sodium hexafluorohafnate (Na₂HfF₆) (space group No. 148) | ML-r2SCAN with spin–orbit coupling | conduction-band spin splitting Δ_c: 0.0 meV